Surrogate-model predictions for known or invented materials (not simulated directly).

[ML-r2SCAN] Ti₄Y₃LuO₁₄ [R-3], temperature: 300: isotope-pure κ_ph at room temperature, averaged over directions (BTE, r2SCAN) = 1.92 W/m-K
[ML-r2SCAN] MnY₂O₄Se [Pbcm], evaluated at temperature T = 300 K: lattice thermal conductivity without isotope scattering = 5.0 W/m-K
[ML-r2SCAN] CePI [Pnma]: isotope-pure κ_ph at room temperature, averaged over directions (BTE, r2SCAN) = 2.35 W/m-K
[ML-r2SCAN] Zn2GeO4 [Fddd], at 300 K: lattice thermal conductivity without isotope scattering = 5.2 W/m-K
[ML-r2SCAN] Dy₄Se₇ [Pc], evaluated at temperature T = 300 K: lattice thermal conductivity without isotope scattering = 1.46 W/m-K
[ML-r2SCAN+rVV10] CdMg₂Se₂S [Cmc2₁]: isotope-pure κ_ph at room temperature, averaged over directions (BTE, r2SCAN) = 6.0 W/m-K
[ML-r2SCAN] Ca₆N₃FBr₂ [P-3m1]: isotope-pure κ_ph at room temperature, averaged over directions (BTE, r2SCAN) = 4.3 W/m-K
[ML-r2SCAN+rVV10] NaLiUSe3 [C2/m]: isotope-pure κ_ph at room temperature, averaged over directions (BTE, r2SCAN) = 1.79 W/m-K
[ML-r2SCAN+rVV10] Al₄ScSb₅ [R3m], temperature: 300: isotope-pure κ_ph at room temperature, averaged over directions (BTE, r2SCAN) = 20.0 W/m-K
[ML-r2SCAN] VCs₄Se₄ [P-42₁c]: isotope-pure κ_ph at room temperature, averaged over directions (BTE, r2SCAN) = 0.34 W/m-K
[ML-r2SCAN] Hf₂O₃F₂ [P-1], evaluated at temperature T = 300 K: lattice thermal conductivity without isotope scattering = 6.2 W/m-K
[ML-r2SCAN+rVV10] La₅NaTe₈ [I-4]: isotope-pure κ_ph at room temperature, averaged over directions (BTE, r2SCAN) = 0.99 W/m-K